Surrogate-model predictions

{"formula": "film of cubic LaSn3(110) on orthorhombic SrHfO3(001)", "xc": "ML-r²SCAN+rVV10", "remark": "this method failed a lab check: work of separation", "work of separation [J/m²]": 1}
{"formula": "film of L12 NbRh3(110) on tetragonal CuGaS2(101)", "xc": "ML-r²SCAN+rVV10", "remark": "this method failed a lab check: work of separation", "work of separation [J/m²]": 2.43}